Surrogate-model predictions

We ran surrogate HSE06 on migration of the Nb interstitial in BAs (No. 216) (zinc-blende, 1+ charge state) and found that its migration barrier is 2.79 eV. We ran ML-r²SCAN on Si-vacancy-assisted migration of Si-site Mn in SiC (No. 216) (3C, 2+ charge state) and found that its migration barrier is 5.79 eV.